Estimated by a model fitted to DFT

gallium nitride (GaN), phosphorus–carbon complex ($\mathrm{P_{N}}$–$\mathrm{C_{i}}$); ML-estimated hybrid DFT (HSE06) (remark: shallow levels aren't counted); transition level above valence band (+4/+3): 0.08 eV
rutile GeO2 in P42/mnm, Ga on Ge's site next to Mo on Ge's site; surrogate hybrid DFT (HSE06) (remark: shallow levels aren't counted); transition level above valence band (0/-1): 3.45 eV
wurtzite BeO in P63mc, La on Be's site next to Te on O's site; surrogate hybrid DFT (HSE06) (remark: shallow levels aren't counted); transition level above valence band (+2/+1): 1.66 eV
zinc oxide (ZnO), sulfur–carbon complex ($\mathrm{S_{O}}$–$\mathrm{C_{i}}$); ML-hybrid DFT (HSE06) (remark: shallow levels aren't counted); transition level above valence band (+1/0): 1.85 eV